Machine-learning estimates, not calculations

Formula & Space group & Case & Theory & Remark & Result \\
\hline
beta-Ga2O3 & C2/m & nearest-neighbour configuration of P substituting for Ga and one F atom in place of a host O atom & estimated HSE06 & - & charge-conserving binding energy for F_O(+1) + P_Ga(0) → F_O–P_Ga(+1) 0.55 eV \\
BeO & P63mc & Ti_i in the +2 charge state, wurtzite & surrogate r2SCAN & - & energy barrier for diffusion (excluding formation) 1.49 eV \\
monoclinic HfO2 & - & nearest-neighbor pair of substitutional Zr on the Hf sublattice and a Li_Hf substitution & surrogate HSE06 & shallow levels aren't counted & energy of the 0/-1 transition above the valence band top 1.12 eV \\
monoclinic ZrO2 & - & substitutional Sr on the Zr sublattice beside Ba at a Zr site & estimated HSE06 & - & binding energy of the neutral pair 1.54 eV \\
diamond & - & H atom at an interstitial site beside substitutional B on the C sublattice & ML-predicted HSE06 & - & equilibrium binding energy at mid-gap 0.96 eV \\
3C-SiC & - & one B atom in place of a host C atom with substitutional Y on the Si site as its nearest neighbour & ML-HSE06 & - & binding energy (positive if they attract) (Fermi level at the conduction band's bottom) -0.69 eV \\
HfZrO4 & Pc & nearest-neighbor pair of interstitial Cr and substitutional La on the Hf sublattice, an ordered alloy & surrogate HSE06 & shallow levels aren't counted & (+2/+1) level measured from the valence band maximum 2.25 eV \\
low quartz (SiO2) & - & P on O's site next to interstitial Cu & ML-predicted HSE06 & - & binding energy (positive if they attract) (P_O(+1) + Cu_i(+2) → P_O–Cu_i(+3)) -0.97 eV \\
diamond cubic Si & Fd-3m & Ga in place of one Si atom beside a B_Si substitution & estimated HSE06 & - & binding energy (positive if they attract) (B_Si(-1) + Ga_Si(-1) + 2 h⁺ → B_Si–Ga_Si(0)) 0.2 eV \\
α-Al2O3 & - & Be-on-Al substitution as a nearest neighbour of the Lu-on-Al substitution & estimated HSE06 & - & energy lowering upon pairing, Be_Al(+1) + Lu_Al(+1) → Be_Al–Lu_Al(+2) 0.54 eV \\
wurtzite GaN & - & complex of Mg on the Ga site and a C atom at an interstitial site & ML-estimated HSE06 & shallow levels aren't counted & CBM-referenced depth of ε(+1/0) 1.51 eV \\
bulk hexagonal BN & - & Si on B's site next to interstitial F & estimated HSE06 & - & binding energy (positive if they attract) (between neutral defects) 4.57 eV \\
anatase TiO2 & - & 1NN complex of Ge substituting for Ti with Sr occupying one Ti site & estimated HSE06 & - & binding energy when E_F lies at the host's own trapped hole's level 0.13 eV \\
WSe2 & P63/mmc & mobile interstitial Br in charge state -1, bulk 2H & estimated r2SCAN & - & migration barrier 1.26 eV \\
wurtzite AlN & - & Sc on Al's site next to Zr on Al's site & estimated HSE06 & - & reaction energy gain for Sc_Al(0) + Zr_Al(0) → Sc_Al–Zr_Al(0) 0.35 eV \\
tetragonal SrTiO3 & I4/mcm & C substituting for O next to Mg at a Ti site & surrogate HSE06 & shallow levels aren't counted & +4/+2 level relative to the VBM 2.05 eV \\
germanium & - & Mo(Ge) diffusing via V(Ge) in the +1 charge state & ML-predicted r2SCAN & - & migration barrier 1.39 eV \\
zinc-blende GaAs & - & complex of substitutional B on the Ga sublattice and Ni on the Ga site & ML-HSE06 & - & binding energy of the complex formed via B_Ga(0) + Ni_Ga(-1) → B_Ga–Ni_Ga(-1) -0.02 eV \\
rutile GeO2 & - & P-on-O substitution paired with Al on the Ge sublattice at nearest-neighbour distance & ML-estimated HSE06 & - & binding energy (attraction positive) for Al_Ge(0) + P_O(+5) + h⁺ → Al_Ge–P_O(+6) 2.73 eV \\
Y3Al5O12 & Ia-3d & Ta atom at an interstitial site in charge state +1, garnet & ML-estimated r2SCAN & - & migration barrier 1.26 eV \\
zinc-blende GaP & - & In-on-Ga substitution and the P monovacancy side by side & ML-HSE06 & shallow levels aren't counted & transition level below conduction band (+1/-1) 1.07 eV \\
CuAu-I ordered InGaAs2 & P-4m2 & C_In substitutional defect with the P_Ga substitutional defect as its nearest neighbour, an ordered alloy & ML-predicted HSE06 & shallow levels aren't counted & location of ε(+2/+1) above the valence band edge 0.15 eV \\